Estimated by a model fitted to DFT

ε-GaSe(0001) covered by SrGa2Te4(010) was studied in surrogate r2SCAN+rVV10, where its work of separation equals 0.3 J/m².
Pt2Si(101) covered by ThNi2(0001) was studied in surrogate r2SCAN+rVV10, where its work of separation equals 4.4 J/m².
Within surrogate r2SCAN+rVV10, Sr2NI(0001) covered by Pb(111) (remark: this method failed a lab check: work of separation) is found to have a work of separation of 0.2 J/m².
Sc2Se3(001) covered by Mo3Al2C(110) was studied in surrogate r2SCAN+rVV10 (remark: this method failed a lab check: work of separation), where its work of separation equals 1.4 J/m².